arsenic-tellurium-selenium glass (16 at.% As, 21 at.% Te and 63 at.% Se) | ML-r2SCAN+rVV10 (remark: a learned potential made the glass) | Young's modulus 15 GPa
amorphous Ta58Ir21Ti13La8 oxide | ML-r2SCAN+rVV10 (remark: a learned potential made the glass) | Young's modulus 91 GPa
gallium-hydrogen glass (77 at.% Ga and 23 at.% H, ρ = 2.986 g/cm³) | ML-r2SCAN+rVV10 (remark: a learned potential made the glass) | Young's modulus 154 GPa
Zn14.1Hf11.4In7.5Si6.3O60.7 glass | ML-r2SCAN+rVV10 (remark: a learned potential made the glass) | Young's modulus 106 GPa